Surrogate-model predictions for known or invented materials (not simulated directly)

crystal & space group & case & theory & specific surface energy [J/m2] \\
\hline
TbNd4Mo12N18 & C2/m & (20-1) surface & ML-r²SCAN & 1.81 \\